Compound	Symmetry	System	Functional	Remark	Result
Sc14Cd4C18N3	P-3m1	-	ML-PBEsol	-	heat of formation -0.67 eV atom⁻¹
W(110) on SnO2(110) (rutile structure)	-	-	ML-r2SCAN+rVV10 with HSE06 band edges	-	n-type Schottky barrier -0.35 eV
Pa6GaSn2Os3	P4/mmm	-	ML-r²SCAN	-	heat of formation -0.38 eV atom⁻¹
NpOs2Si2	I4/mmm	(103) surface	ML-r2SCAN+rVV10	-	WF 4.34 eV
RuAg2B4	Immm	-	ML-r²SCAN	-	plasma energy 4.30 eV
BeTe(001) contacted by ScAg	-	-	ML-r2SCAN with HSE06 band edges	this method failed a lab check	n-type Schottky barrier 1.21 eV
BaIn2SiS6	P1	neutral sulfur vacancy defect, under sulfur-rich conditions	ML-r²SCAN	-	E_form 1.82 eV
Sr3Zn2Al2	Pbcm	-	ML-r²SCAN	-	plasma energy 1.95 eV
monolayer GaS on As(0001)	-	-	ML-r2SCAN+rVV10 with HSE06 band edges	this method failed a lab check	n-type Schottky barrier 0.76 eV
La0.5Bi0.5InO3/KNbO3 on PrScO3(001)	-	-	an ML model of a dielectric-dependent hybrid+SOC	this method failed a lab check	conduction band step from La0.5Bi0.5InO3 to KNbO3 -1.74 eV
KCdSb	P63/mmc	-	ML-r2SCAN+rVV10	-	m_e* 0.065 m_e
Ta2Pt3S8 (010) surface	Pbam	from the bulk band edges	ML-r²SCAN	-	ionization potential (IP) 5.78 eV
amorphous Fe65Si21C14 alloy	-	-	ML-r²SCAN	a learned potential made the glass	mass per unit volume 6.68 g/cc
YAg on Si(110)	-	-	ML-r2SCAN with HSE06 band edges	this method failed a lab check	n-type Schottky barrier 0.34 eV
EuSi	Pm-3m	-	ML-r²SCAN	-	compression modulus 56 GPa
Hf2Nb2Zn	I4/mmm	-	ML-r²SCAN	-	shear modulus of elasticity 47.7 GPa